Estimates for ideal, clean interfaces

Fm-3m Th(111) on Pm-3m LaB6(111)
functional: ML-r²SCAN+rVV10
W_sep: 2.43 J/m^2

hexagonal AuSn (10-10) deposited on cubic Cu3Au (100)
functional: ML-r²SCAN+rVV10
W_sep: 2.18 J/m^2

orthorhombic CoB (001) deposited on hexagonal Hf2S (0001)
functional: ML-r²SCAN+rVV10
W_sep: 5.02 J/m^2

cubic CrN (100) deposited on cubic CsCl (100)
functional: ML-r²SCAN+rVV10
W_sep: 0.48 J/m^2

hexagonal WN (10-12) deposited on MAX-phase Zr2InN (0001)
functional: ML-r²SCAN+rVV10
W_sep: 4.47 J/m^2

rhombohedral CaSnF6 (01-12) deposited on rocksaline MgMoN2 (10-10)
functional: ML-r²SCAN+rVV10
W_sep: 1.4 J/m^2

L12 VIr3 (100) deposited on tetragonal Ir3Si (110)
functional: ML-r²SCAN+rVV10
W_sep: 7.68 J/m^2

orthorhombic CuTe (001) deposited on tetragonal SrNb4O6 (001)
functional: ML-r²SCAN+rVV10
W_sep: 1.13 J/m^2

cubic MgTe2 (100) deposited on tetragonal Ba4As2O (001)
functional: ML-r²SCAN+rVV10
W_sep: 1.53 J/m^2

cubic La2O3 (110) deposited on orthorhombic CaZrO3 (001)
functional: ML-r²SCAN+rVV10
W_sep: 1.56 J/m^2

tetragonal TiSb2 (101) deposited on cubic GaAs (110)
functional: ML-r²SCAN+rVV10
remark: this method failed a lab check: work of separation
W_sep: 0.95 J/m^2

Pm-3m LaSn3(111) on P63/mmc Pt2Si3(0001)
functional: ML-r²SCAN+rVV10
W_sep: 2.13 J/m^2